Learned estimates of DFT results (not first-principles results).

MgGa2Te4 [Pc, No. 7] was studied in ML-GW (G₀W₀@r2SCAN), where its estimated E_gap equals 2.30 eV.
Within ML-HSE06, ordered Cs2K0.5Rb0.5ScF6 [R-3m, No. 166] is found to have an estimated E_gap of 8.71 eV.
ordered GaSb0.25P0.75 [Pmn21, No. 31] was studied in ML-HSE06 with spin-orbit coupling, where its estimated E_gap equals 1.50 eV.
Within ML-HSE06, Y4Zn16Ge3Rh [C2, No. 5] is found to have an estimated E_gap of 0.00 eV.
KCaAsO3 [P213, No. 198] was studied in an ML model of an optimally tuned hybrid with spin-orbit coupling, where its estimated E_gap equals 7.03 eV.
Within ML-HSE06, Sr5PbO6 [C2/m, No. 12] is found to have an estimated E_gap of 4.12 eV.
Within ML-HSE06, C6H5BF2O2 [P21/c, No. 14] is found to have an estimated E_gap of 4.39 eV.
Within ML-HSE06, Cs3LaSb2 [Ibam, No. 72] is found to have an estimated E_gap of 1.30 eV.
Within ML-HSE06, Si3H4MnO5 [Pc, No. 7] is found to have an estimated E_gap of 5.34 eV.
Within ML-HSE06, C4H10AsSb [P21/c] is found to have an estimated E_gap of 3.56 eV.
Within ML-HSEsol, Rb4LiSn8TeCl19 [P2, No. 3] is found to have an estimated E_gap of 3.05 eV.
Within ML-HSE06, PRhSe3S [C2/m, No. 12] is found to have an estimated E_gap of 1.36 eV.
Within ML-HSE06, NaBr [Fm-3m] is found to have an estimated E_gap of 5.42 eV.
Within ML-HSE06 with spin-orbit coupling, ordered K0.4Rb0.6YO2 [Cc, No. 9] is found to have an estimated E_gap of 5.01 eV.
Within ML-HSE06, C10H14CdN4O4 [P-1, No. 2] is found to have an estimated E_gap of 5.23 eV.
Within ML-HSE06, Y4ScSb5 [I4/mmm, No. 139] is found to have an estimated E_gap of 0.00 eV.
Au8Ga2Ge [C2/m, No. 12] was studied in ML-HSE06, where its estimated E_gap equals 0.00 eV.
Sr3Li9V3ZnO16 [P63, No. 173] was studied in ML-DD-r2SCANH, where its estimated E_gap equals 6.81 eV.
CdC2S2O6F6 [R-3, No. 148] was studied in ML-HSE06+D3, where its estimated E_gap equals 7.40 eV.
La2ZrInF13 [P21, No. 4] was studied in ML-GW (G₀W₀@r2SCAN), where its estimated E_gap equals 10.41 eV.
Within ML-HSE06, Cs3MnO3 [P-1] is found to have an estimated E_gap of 3.06 eV.
Within ML-HSE06, MgZn8As2Se6 [Imm2, No. 44] is found to have an estimated E_gap of 1.80 eV.
Within ML-HSE06, LiBaLaS3 [Pnma, No. 62] is found to have an estimated E_gap of 2.80 eV.
Bi7WTe8O28 [P1, No. 1] was studied in ML-HSE06, where its estimated E_gap equals 1.72 eV.